These calculated values have been blurred a little, so none is exact

approximate HSE06 run on Hf0.5Zr0.5O2 in hafnia's polar orthorhombic form, with Hf and Zr in alternate (001) planes, Ti substituting for Hf beside N substituting for O finished: fixed-charge binding energy for N_O(-1) + Ti_Hf(-1) → N_O–Ti_Hf(-2) = -0.4 eV